At the ML-r²SCAN+rVV10 level, CsSrPSe4 [P21/m] shows an estimated bandgap energy of 1.91 eV.
According to ML-HSEsol, yttrium(III) selenite (Y2(SeO3)3) [P-1] has a low-frequency dielectric constant of 8.6.
At the ML-r²SCAN+rVV10 level, Zn4In2Te3S2O5 [P212121] shows a formation energy of -1.15 eV/atom.
At the ML-r2SCAN meta-GGA level, Hf9Zn12Si4Ge8 [P-1] shows a bulk modulus B of 120 GPa.
At the ML-HSE06 hybrid DFT level, Ca5RuCl12 [C2/m] shows an estimated bandgap energy of 3.65 eV.
At the ML-r²SCAN, quasi-harmonic to first order level, Sm6Ta2PuC2N7 [P63mc] shows an average linear CTE at 300 K (r2SCAN) of 7.0 10⁻⁶/K.
According to ML-r²SCAN with hybrid band edges, the Ge/Y0.8Sr0.2O1.2N0.13 interface (remark: a learned potential made the glass; this method failed a lab check) has an electron injection barrier of 2.02 eV.
At the ML-r2SCAN meta-GGA level, CaYIrGa [Amm2] shows a bare plasma frequency ωpl of 3.53 eV.